Estimates for ideal, clean interfaces

monoclinic Y2Si2O7(010) with a body-centered cubic Nb(100) overlayer
functional: ML-r2SCAN+rVV10
remark: this method failed a lab check: work of separation
work of separation W_sep: 1.77 J m⁻²